Approximate values from a learned model for known or invented materials

ML-HSE06 with spin–orbit coupling gives In0.5Ga0.5As0.3125P0.6875/In0.4375Al0.5625As0.8125P0.1875 on InP(001) (remark: this method failed a lab check) a conduction band lineup (In0.4375Al0.5625As0.8125P0.1875 measured from In0.5Ga0.5As0.3125P0.6875) of 0.3 eV. ML-HSE06 with spin–orbit coupling predicts that ZnxCd1−xTe (x = 0.0625)/CdxMg1−xTe (x = 0.125) grown on Hg0.5Cd0.5Te(001) (remark: this method failed a lab check) has a conduction band lineup (Cd0.125Mg0.875Te measured from Zn0.0625Cd0.9375Te) of 0.8 eV. ML-HSE06 with spin–orbit coupling gives Zn0.6875Mg0.3125S0.1875Se0.8125/Al0.625Ga0.375As0.4375Sb0.5625 grown on InP(001) (remark: this method failed a lab check) a conduction band lineup (Al0.625Ga0.375As0.4375Sb0.5625 measured from Zn0.6875Mg0.3125S0.1875Se0.8125) of 0.5 eV. ML-HSE06 with spin–orbit coupling gives Al0.9375Ga0.0625N/In0.1875Ga0.8125N on Al0.1875Ga0.8125N(0001) (remark: this method failed a lab check) a conduction band lineup (In0.1875Ga0.8125N measured from Al0.9375Ga0.0625N) of -1.6 eV.